BaNi2 (space group Fd-3m) / ML-r2SCAN meta-GGA / shear modulus G 19.9 GPa
In₄RhLa (space group Pmma) / ML-r2SCAN meta-GGA / shear modulus G 38.1 GPa
W₄Ga₃Pt₉ (space group P6̄2c) / ML-r2SCAN meta-GGA / shear modulus G 87 GPa
TlCu4S4 (space group P-3m1) / ML-r2SCAN meta-GGA / shear modulus G 20.5 GPa
Ga₂Zn₃Au (space group P4̄m2) / ML-DFT (PBEsol) / shear modulus G 21.1 GPa
Y₅Ca₁₀As₆P₁₂ (space group Pmn2₁) / ML-r2SCAN meta-GGA / shear modulus G 40.1 GPa
Sn₂Ta₂La₆PN₄ (space group Pm) / ML-r2SCAN meta-GGA / shear modulus G 42.1 GPa
Ru₈Pd₆MoTa₁₆ (space group P4/mmm) / ML-r2SCAN meta-GGA / shear modulus G 78 GPa